Predictions of a model fitted to DFT for known or invented materials (not first-principles results).

GeAgSbTe3 in P21/m, Ag vacancy
functional: ML-DD-RSH-CAM
remark: further charges may be stable
(-/0) level relative to the valence band maximum: 0.0 eV

Mg₂NH in Pna2₁
functional: ML-HSE06
ε_inf: 4.2

4H-SiC/GaTaO₄ interface
functional: ML-r2SCAN with hybrid band edges
remark: a learned potential made the glass; this method failed a lab check
ΔEc (insulator relative to the semiconductor): 0.4 eV

interface of AlₓGa₁₋ₓAs (x = 0.3125) with AlAs₁₋ₓSbₓ (x = 0.125), pseudomorphic on GaAs₀.₈₇₅Sb₀.₁₂₅(110)
functional: ML-HSE06+SOC
remark: this method failed a lab check
valence band offset of the first layer with respect to the second layer: 0.2 eV